compound & functional & remark & mass density (ρ) [g/cm³] \\
\hline
a-Nb₁₂.₈Sr₁₁.₈Ta₉.₁O₆₆.₄ & ML-r²SCAN+rVV10 & a learned potential made the glass & 5.49 \\
amorphous Si75Y13B7Al5 oxide & ML-r²SCAN+rVV10 & a learned potential made the glass & 2.63 \\
a-Ge₂₀Hf₁₃.₃O₆₆.₇ & ML-r²SCAN+rVV10 & a learned potential made the glass & 6.01 \\
amorphous germanium-silicon-sulfur (34 at.% Ge, 13 at.% Si and 53 at.% S) & ML-r²SCAN+rVV10 & a learned potential made the glass & 3.05 \\
amorphous zirconium-hafnium-boron alloy (53 at.% Zr, 18 at.% Hf and 29 at.% B) & ML-r2SCAN & a learned potential made the glass & 7.76 \\
a-W₂₄.₃Si₂.₁O₆₆.₂N₇.₄ & ML-r²SCAN+rVV10 & a learned potential made the glass & 5.59 \\
a-Si₂₂.₇B₁₉.₃O₂₅.₅N₃₂.₅ & ML-r²SCAN+rVV10 & a learned potential made the glass & 2.39 \\
amorphous nickel-yttrium-boron alloy (60 at.% Ni, 25 at.% Y and 15 at.% B) & ML-r2SCAN & a learned potential made the glass & 6.90 \\